orthorhombic Sn2PtSr (Cmcm) by ML-r²SCAN => predicted band gap 0.00 eV